{"formula": "Cr4HgF21", "sg": "R-3", "xc": "ML-r2SCAN+U+rVV10", "glass limit of κ_lat [W/(m·K)]": 0.609}
{"formula": "Na2CaHfF8", "sg": "I-4", "xc": "ML-r2SCAN meta-GGA", "glass limit of κ_lat [W/(m·K)]": 1.01}
{"formula": "Sr4GeSb4", "sg": "P-43n", "xc": "ML-r2SCAN+rVV10", "glass limit of κ_lat [W/(m·K)]": 0.427}
{"formula": "GaTi8N4", "sg": "I4/m", "xc": "ML-r2SCAN meta-GGA", "remark": "probably metallic, and in good metals electrons carry most of the heat", "glass limit of κ_lat [W/(m·K)]": 1.54}
{"formula": "SbOBr", "sg": "P4/nmm", "xc": "ML-r2SCAN meta-GGA", "glass limit of κ_lat [W/(m·K)]": 0.549}
{"formula": "BeMnBiS4", "sg": "Imma", "xc": "ML-r2SCAN meta-GGA", "remark": "probably metallic, and in good metals electrons carry most of the heat", "glass limit of κ_lat [W/(m·K)]": 0.705}
{"formula": "Ba4Mg2Ti", "sg": "F222", "xc": "ML-r2SCAN meta-GGA", "remark": "probably metallic, and in good metals electrons carry most of the heat", "glass limit of κ_lat [W/(m·K)]": 0.248}
{"formula": "SrCaCo4P4", "sg": "I-43d", "xc": "ML-r2SCAN meta-GGA", "remark": "probably metallic, and in good metals electrons carry most of the heat", "glass limit of κ_lat [W/(m·K)]": 1.18}
{"formula": "SrY2Ir2", "sg": "R-3m", "xc": "ML-r2SCAN meta-GGA", "remark": "probably metallic, and in good metals electrons carry most of the heat", "glass limit of κ_lat [W/(m·K)]": 0.427}
{"formula": "Y6Zn2Ga18Pt3", "sg": "Pmn21", "xc": "ML-r2SCAN meta-GGA", "remark": "probably metallic, and in good metals electrons carry most of the heat", "glass limit of κ_lat [W/(m·K)]": 0.776}
{"formula": "Y14In9AgPd4Rh", "sg": "C2/m", "xc": "ML-r2SCAN meta-GGA", "remark": "probably metallic, and in good metals electrons carry most of the heat", "glass limit of κ_lat [W/(m·K)]": 0.559}
{"formula": "Ti3Al3Ge2SbO14", "sg": "P321", "xc": "ML-r2SCAN meta-GGA", "glass limit of κ_lat [W/(m·K)]": 1.38}
{"formula": "ScRh4Mn", "sg": "P-6m2", "xc": "ML-r2SCAN meta-GGA", "remark": "probably metallic, and in good metals electrons carry most of the heat", "glass limit of κ_lat [W/(m·K)]": 1.00}
{"formula": "Ac2SeS3", "sg": "P21/c", "xc": "ML-r2SCAN+rVV10", "glass limit of κ_lat [W/(m·K)]": 0.534}
{"formula": "CaOs4O6", "sg": "P4/mmm", "xc": "ML-r2SCAN meta-GGA", "remark": "probably metallic, and in good metals electrons carry most of the heat", "glass limit of κ_lat [W/(m·K)]": 1.19}
{"formula": "ScY2Se3", "sg": "P-3m1", "xc": "ML-r2SCAN+rVV10", "remark": "probably metallic, and in good metals electrons carry most of the heat", "glass limit of κ_lat [W/(m·K)]": 0.694}